According to ML-r²SCAN+rVV10 with HSE06 band edges, fluorine on the sulfur site in molybdenum sulfide selenide (MoSeS) (#164) (Δμ at the growth limit of lowest defect ΔH_f) (remark: further charges may be stable) has a formation energy with Fermi level in mid gap of 1.49 eV.
According to ML-r²SCAN with HSE06 band edges, Bi on Mg's site in MgZn3Se4 (I-42m) (in the growth that favours it most) (remark: further charges may be stable) has a formation energy with Fermi level in mid gap of 1.03 eV.
According to ML-r²SCAN with HSE06 band edges, nickel on the germanium site in chalcopyrite BeGeAs2 (Δμ at the growth limit of lowest defect ΔH_f) (remark: further charges may be stable) has a formation energy with Fermi level in mid gap of 1.44 eV.
At the ML-r²SCAN with HSE06 band edges level, strontium on the silver site in AgCu3O2 (#166) (Δμ at the growth limit of lowest defect ΔH_f) (remark: further charges may be stable) shows a formation energy with Fermi level in mid gap of 1.66 eV.
According to ML-r²SCAN+rVV10 with HSE06 band edges, magnesium on the indium site in AgIn2AsS2 (#119) (Δμ at the growth limit of lowest defect ΔH_f) (remark: further charges may be stable) has a formation energy with Fermi level in mid gap of 1.37 eV.
According to ML-r²SCAN+rVV10 with HSE06 band edges, a tellurium monovacancy in Mg2SrTe3 (#9) (Δμ at the growth limit of lowest defect ΔH_f) (remark: further charges may be stable) has a formation energy with Fermi level in mid gap of 1.60 eV.
According to ML-r²SCAN with HSE06 band edges, a hydrogen interstitial defect in Na2Ta4O11 (#167) (Δμ at the growth limit of lowest defect ΔH_f) (remark: further charges may be stable) has a formation energy with Fermi level in mid gap of 0.05 eV.
At the ML-r²SCAN with HSE06 band edges level, a neodymium monovacancy in NdMoO4Br (#2) (Δμ at the growth limit of lowest defect ΔH_f) (remark: further charges may be stable) shows a formation energy with Fermi level in mid gap of 4.30 eV.
At the ML-r²SCAN with HSE06 band edges level, Sm on Mg's site in Mg2Al4Si5O18 (Cccm) (in the growth that favours it most) (remark: further charges may be stable) shows a formation energy with Fermi level in mid gap of 0.69 eV.
At the ML-r²SCAN with HSE06 band edges level, a mercury monovacancy in ordered Hg0.5Mg0.5S (#115) (Δμ at the growth limit of lowest defect ΔH_f) (remark: further charges may be stable) shows a formation energy with Fermi level in mid gap of 2.11 eV.
According to ML-r²SCAN with HSE06 band edges, an oxygen monovacancy in BaPdSc2O6 (#162) (Δμ at the growth limit of lowest defect ΔH_f) (remark: further charges may be stable) has a formation energy with Fermi level in mid gap of 2.00 eV.
According to ML-r²SCAN with HSE06 band edges, Ta on P's site in Rb9Ba6Al8P15 (P21/m) (in the growth that favours it most) (remark: further charges may be stable) has a formation energy with Fermi level in mid gap of 3.37 eV.